- Cs1 La2 Nb1 O6 (space group C2/m, no. 12): ML-r2SCAN optical permittivity ε_opt 3.85
- amorphous (Al2O3)0.73(B2O3)0.27: ML-r2SCAN+rVV10 (remark: a learned potential made the glass) per-atom formation energy -3.03 eV atom⁻¹